Calculated results with some random noise added

* ZrHfO₄ [Pc, no. 7], Al–La defect pair (Al_Zr–La_Hf), long-range-ordered alloy: approximate DFT-HSE06 (remark: the host may rearrange around Al_Zr–La_Hf(+2); the host may rearrange around Al_Zr–La_Hf(+1)) transition level below conduction band (+2/+1) 5.55 eV